Surrogate-model predictions

Q: What does ML-r²SCAN+rVV10 give for tetragonal Ta<sub>3</sub>B<sub>2</sub>(100) grown on rhombohedral BaTiF<sub>6</sub>(11-20) (remark: this method failed a lab check: work of separation)?
A: The work of separation is 1.1 J/m².

Task: estimate the ML-r²SCAN+rVV10 result for bcc Li(100) grown on tetragonal Zr<sub>2</sub>Si(101).
Answer: work of separation 1.8 J/m²

Task: estimate the ML-r²SCAN+rVV10 result for bcc V(100) grown on D03 LaMg<sub>3</sub>(110).
Answer: work of separation 2.6 J/m²

Task: estimate the ML-r²SCAN+rVV10 result for I4/mcm CoSn2(100) on C2/m CoGe(001).
Answer: work of separation 2.4 J/m²

Q: What does ML-r²SCAN+rVV10 give for Pmmn TaNi3(100) on R-3m NaHF2(01-12) (remark: this method failed a lab check: work of separation)?
A: The work of separation is 0.8 J/m².

Task: estimate the ML-r²SCAN+rVV10 result for tetragonal AgLaOS(001) grown on hexagonal WSe<sub>2</sub>(0001).
Answer: work of separation 0.8 J/m²

Task: estimate the ML-r²SCAN+rVV10 result for B2 YAg(111) grown on c-BN(111)B (remark: this method failed a lab check: work of separation).
Answer: work of separation 3.6 J/m²

Task: estimate the ML-r²SCAN+rVV10 result for hexagonal Co(0001) grown on orthorhombic Y<sub>4</sub>C<sub>5</sub>(100).
Answer: work of separation 2.1 J/m²

Q: What does ML-r²SCAN+rVV10 give for Pm-3m AuZn(111) on Imm2 Cu2SnTe3(101)?
A: The work of separation is 1.3 J/m².

Q: What does ML-r²SCAN+rVV10 give for orthorhombic ZrGe<sub>2</sub>(010) grown on pyrite-type PdAs<sub>2</sub>(100)?
A: The work of separation is 2.4 J/m².

Q: What does ML-r²SCAN+rVV10 give for SiO<sub>2</sub>(101) [P4<sub>1</sub>2<sub>1</sub>2] grown on rhombohedral AlF<sub>3</sub>(10-11)?
A: The work of separation is 2.3 J/m².

Task: estimate the ML-r²SCAN+rVV10 result for orthorhombic Ru<sub>4</sub>Si<sub>3</sub>(001) grown on orthorhombic CaNb<sub>2</sub>O<sub>4</sub>(010) (remark: this method failed a lab check: work of separation).
Answer: work of separation 1.4 J/m²

Q: What does ML-r²SCAN+rVV10 give for cubic CoAl(110) grown on orthorhombic Ca<sub>3</sub>SiO(001) (remark: this method failed a lab check: work of separation)?
A: The work of separation is 1.4 J/m².

Q: What does ML-r²SCAN+rVV10 give for antiperovskite Ti<sub>3</sub>AlN(100) grown on bcc W(110)?
A: The work of separation is 4.2 J/m².

Q: What does ML-r²SCAN+rVV10 give for hexagonal SrIn<sub>2</sub>P<sub>2</sub>(0001) grown on trigonal CaSb<sub>2</sub>O<sub>6</sub>(10-11)?
A: The work of separation is 1.7 J/m².

Task: estimate the ML-r²SCAN+rVV10 result for hexagonal Ru(0001) grown on orthorhombic CaTi<sub>2</sub>O<sub>4</sub>(001).
Answer: work of separation 2.7 J/m²

Task: estimate the ML-r²SCAN+rVV10 result for the tungsten carbide-structured TaN(10−10)/La(111) interface (remark: this method has passed no lab check, and failed one on pairs that react).
Answer: work of separation 2.7 J/m²

Task: estimate the ML-r²SCAN+rVV10 result for MAX-phase V<sub>2</sub>GaC(0001) grown on hexagonal WC(10-10).
Answer: work of separation 6.3 J/m²

Task: estimate the ML-r²SCAN+rVV10 result for monoclinic NbSe<sub>3</sub>(001) grown on fcc Pb(110).
Answer: work of separation 0.7 J/m²

Q: What does ML-r²SCAN+rVV10 give for orthorhombic Ni<sub>2</sub>Ge(100) grown on fcc Al(111)?
A: The work of separation is 2.9 J/m².

Q: What does ML-r²SCAN+rVV10 give for hexagonal Hf(0001) grown on tetragonal ZnF<sub>2</sub>(100) (remark: this method failed a lab check: work of separation)?
A: The work of separation is 3.2 J/m².

Q: What does ML-r²SCAN+rVV10 give for P6/mmm AlB2(0001) on Pmc21 AlInN2(100) [wurtzite (11-20)] (remark: this method failed a lab check: work of separation)?
A: The work of separation is 2.5 J/m².

Q: What does ML-r²SCAN+rVV10 give for cubic LaRh<sub>2</sub>(110) grown on rock-salt KF(100) (remark: this method failed a lab check: work of separation)?
A: The work of separation is 0.6 J/m².

Q: What does ML-r²SCAN+rVV10 give for Pm-3m Ni3Si(100) on I41/a SrMoO4(001) (remark: this method failed a lab check: work of separation)?
A: The work of separation is 1.2 J/m².

Task: estimate the ML-r²SCAN+rVV10 result for Fddd TiGe2(010) on Fm-3m BaF2(110) (remark: this method failed a lab check: work of separation).
Answer: work of separation 0.6 J/m²

Task: estimate the ML-r²SCAN+rVV10 result for P4/mmm FePd(001) on Fm-3m NaCl(100) (remark: this method failed a lab check: work of separation).
Answer: work of separation 0.9 J/m²

Q: What does ML-r²SCAN+rVV10 give for chalcopyrite MgGeAs<sub>2</sub>(001) grown on tetragonal Ba<sub>2</sub>SnO<sub>4</sub>(001)?
A: The work of separation is 1 J/m².

Q: What does ML-r²SCAN+rVV10 give for cubic TiC(100) grown on orthorhombic Sr<sub>2</sub>In<sub>2</sub>O<sub>5</sub>(100) (remark: this method failed a lab check: work of separation)?
A: The work of separation is 1.4 J/m².

Q: What does ML-r²SCAN+rVV10 give for tetragonal LaCuOSe(100) grown on rhombohedral BaTiO<sub>3</sub>(11-20)?
A: The work of separation is 1.1 J/m².

Task: estimate the ML-r²SCAN+rVV10 result for cubic FeNi<sub>3</sub>(111) grown on cubic C(111) (remark: this method failed a lab check: work of separation).
Answer: work of separation 5.1 J/m²

Task: estimate the ML-r²SCAN+rVV10 result for monoclinic TaSe<sub>3</sub>(001) grown on perovskite YScO<sub>3</sub>(110) (remark: this method failed a lab check: work of separation).
Answer: work of separation 0.5 J/m²

Task: estimate the ML-r²SCAN+rVV10 result for rutile RuO<sub>2</sub>(110) grown on hexagonal AlB<sub>2</sub>(10-12).
Answer: work of separation 4.2 J/m²